Machine-learning estimates for real and hypothetical materials (not calculations)

| formula | method | remark | Ec − EF at the interface [eV] |
|---|---|---|---|
| hexagonal PtSn(10-11) contact to WS3(100) (Pnma) | ML-r²SCAN+rVV10 with HSE06 band edges | this method failed a lab check | 0.4 |
| cubic YH2(110) contact to tetragonal MgSb2O6(001) | ML-r²SCAN+rVV10 with HSE06 band edges | this method failed a lab check | 0.1 |
| Pm-3m RuAl(100) on P-42m AgIn5Se8(001) | ML-r²SCAN+rVV10 with HSE06 band edges | this method failed a lab check | 0.5 |
| hexagonal WC(10-10) contact to cubic ZnFe2O4(110) | ML-r²SCAN+rVV10 with HSE06 band edges | this method failed a lab check | 1.0 |
| tetragonal WSi2(101) contact to orthorhombic InS(010), lattice match 3 | ML-r²SCAN+rVV10 with HSE06 band edges | this method failed a lab check | 0.7 |
| orthorhombic TaNi3(010) contact to monoclinic Nb2O5(100) | ML-r²SCAN+rVV10 with HSE06 band edges | this method failed a lab check | 0.4 |
| cubic ZrRu(100) contact to monoclinic La2SiO5(100) | ML-r²SCAN+rVV10 with HSE06 band edges | this method failed a lab check | 1.8 |
| cubic Ag(100) contact to tetragonal AlGaAs2(100) [zincblende (110)], lattice match 2 | ML-r²SCAN+rVV10 with HSE06 band edges | this method failed a lab check | 1.0 |
| hexagonal Zr(10-11) contact to cubic PtP2(110) | ML-r²SCAN+rVV10 with HSE06 band edges | this method failed a lab check | 1.0 |
| tetragonal Mn2Au(001) contact to cubic BaS(100) | ML-r²SCAN+rVV10 with HSE06 band edges | this method failed a lab check | 0.5 |
| Fd-3m LiGa(111) on I-42d AgAlTe2(110), fit 2 | ML-r²SCAN+rVV10 with HSE06 band edges | this method failed a lab check | 1.0 |
| cubic ScNi2(110) contact to rhombohedral RbErS2(10-14), lattice match 3 | ML-r²SCAN+rVV10 with HSE06 band edges | this method failed a lab check; 4f levels left out | 0.6 |